At the ML-r2SCAN with HSE06's shift level, amorphous Co57Zr25B18 oxide (remark: a learned potential made the glass; this method failed a lab check) shows an estimated Tauc gap of 4.14 eV.
At the ML-r2SCANh level, orthorhombic AgCd2BS4 in #31 shows an electronic permittivity of 5.63.
At the ML-DFT-r2SCAN level, IrMo on a-HfO2 (remark: a learned potential made the glass; this method failed a lab check) shows an effective work function of 4.20 eV.
At the ML-DFT-r2SCAN level, FeNb5O14 in P1 (at 300 K) shows an isotopically pure lattice thermal conductivity of 3.5 W/(m K).
At the ML-r2SCAN+rVV10 level, Co(0001) on BaO(001) (rock salt structure) (remark: this method failed a lab check) shows a work of separation of 0.97 J/m².
According to ML-DFT-r2SCAN, a-Ge0.83Al0.17O1.92 (remark: a learned potential made the glass) has a formation energy of -2.25 eV/atom.
At the ML-DFT-r2SCAN level, a monoclinic CaSnSb2S6(11-1) slab in #15 (from the bulk band edges) shows an ionization energy of 5.53 eV.
At the ML-DFT-HSE06 level, a dysprosium-for-silver substitution in Ag₂CdSnS₄ in I-42m, No. 121 (remark: further charges may be stable; 4f levels left out) shows a transition level above valence band (+1/0) of 1.21 eV.
According to ML-DFT-r2SCAN, amorphous SiO2/HfO2 with a mixed-oxide dipole layer (75% Sn, 25% B) (remark: a learned potential made the glass; this method failed a lab check; the HfO2 is largely crystalline) has a threshold shift of -0.041 V.
At the ML-DFT-r2SCAN level, a monoclinic CsYW2O8(100) slab in #14 (from the bulk band edges) shows an ionization energy of 5.04 eV.
According to ML-DFT-r2SCAN, Mg5ZnSiAs2Se5 in I-4m2 (temperature: 300) has a mean lattice thermal conductivity with one isotope of each element at 300 K by the Boltzmann equation in r2SCAN of 13.0 W/(m K).
According to ML-DFT-HSE06, the (100) surface of KAgS in Pnma (from the bulk band edges) has an ionization energy of 4.16 eV.
At the ML-r2SCAN+rVV10 level, triclinic C15H11AsOS2 in #2 shows a mean electron mass of 4.8 m_e.
At the ML-r2SCAN+rVV10 level, SrTh13RuS13 in R3 shows a shear modulus of 43.6 GPa.
At the ML-r2SCAN, quasi-harmonic to first order level, hexagonal Lu5Si3N in #193 shows a mean linear thermal expansion at 300 K by r2SCAN of 9.8 10⁻⁶/K.
At the ML-DFT-r2SCAN level, W3Rh on amorphous ZrO2 (remark: a learned potential made the glass) shows a unrelaxed work of separation of 2.94 J/m².